ML-r2SCAN with HSE06's shift predicts that Hf0.76Al0.18Zr0.06O1.91 glass (remark: a learned potential made the glass; this method failed a lab check) has a predicted Tauc gap of 5.48 eV.
ML-DFT (r2SCAN) predicts that La5In12Ge18Ru5 (C2/c) has a predicted band gap of 0.00 eV.
ML-DFT (r2SCAN) predicts that Rh3Ge2Sb (P6/mmm) has a predicted band gap of 0.00 eV.
ML-DFT (r2SCAN) predicts that ZnScAlO4 (Cmcm) (absolute temperature 300 K) has an isotopically pure lattice thermal conductivity of 15.9 W/(m K).
ML-HSE06 + spin-orbit coupling gives In0.0625Al0.9375P/GaP on GaAs(001) (remark: this method failed a lab check) an electron barrier from the first layer into the second of 0.27 eV.
ML-r2SCAN+rVV10 with HSE06 band edges gives Rh(111) on Mg-ended KMgF3(001) (cubic perovskite structure) an electron barrier of 4.98 eV.
ML-DFT (r2SCAN) predicts that Sr2La3Zn5Ni15Rh5 (Imm2) has a predicted band gap of 0.00 eV.
ML-r2SCAN with HSE06 band edges predicts that RhBi on top of c-BN (001) (remark: this method failed a lab check) has an electron barrier of 3.33 eV.
ML-r2SCAN+U gives the (121) facet of LuWGaO5 (Pbam) a surface energy of 1.19 J/m2.
ML-DFT (r2SCAN) predicts that GeW2Se4S (P3m1) has a hole mass of 0.89 m_e.
ML-r2SCAN+rVV10 with HSE06 band edges predicts that hexagonal ScB2 (10-11)/cubic ZnS (110) (remark: this method failed a lab check) has an electron barrier of 1.12 eV.
ML-r2SCAN+rVV10 with HSE06 band edges gives cubic Cu (100)/orthorhombic GeSe (001) (remark: this method failed a lab check) an electron barrier of 0.82 eV.
ML-r2SCAN+U gives the (110) facet of rubidium trifluorozincate (RbZnF3) (Pm-3m) (from the bulk band edges) an ionization energy of 8.13 eV.
ML-DFT (r2SCAN) predicts that BaLu3Zn4 (P4/mmm) has a formation energy of -0.26 eV/atom.
ML-r2SCAN on a learned potential's paths gives v_Sr migration in Sr5VN5 (Pbcm) (ion charge: 2, path: the easiest) a migration barrier of 1.01 eV.
ML-DFT (r2SCAN) gives Hf3In2C2 (R-3m) a mean linear thermal expansion at 300 K of 8.2 ppm/K.
ML-r2SCAN+rVV10 gives K3CeNp2S6 (C2/m) a formation energy of -2.03 eV/atom.
ML-hybrid DFT (HSE06) gives hafnium-site cerium (Ce_Hf) in trihafnium tetranitride (Hf3N4) (I-43d) (remark: further charges may be stable) a transition level above valence band (0/-1) of 1.74 eV.
ML-DFT (r2SCAN) predicts that TaB2 on top of β-Ga2O3 (-201) has an interface energy of 0.39 J/m².
ML-BEEF-vdW, on RPBE's structures predicts that the (010) surface of Zn5Ga2 (Ibam) has an adsorption energy of H by BEEF-vdW of 0.34 eV.
ML-r2SCAN with hybrid band edges predicts that the a-Mg0.7Si0.3O0.95N0.24–GaN interface (remark: a learned potential made the glass; this method failed a lab check) has an electron barrier of 1.74 eV.
ML-hybrid DFT (HSE06) gives the (0001) facet of Rb3La3PuO8 (R-3m) (from the bulk band edges) an ionization energy of 2.19 eV.
an ML model of a dielectric-dependent hybrid + spin-orbit coupling gives the β-Al0.5In0.25Ga1.25O3/β-Al0.75In0.25GaO3 heterojunction on a (010) β-Al0.5In0.25Ga1.25O3 substrate (remark: this method failed a lab check) an electron barrier from the first layer into the second of 0.29 eV.
ML-r2SCAN on a learned potential's paths predicts that Zn_i diffusion in zinc carbodiimide (ZnCN2) (R-3m) (ion charge: 2, path: the easiest) has a migration barrier of 0.38 eV.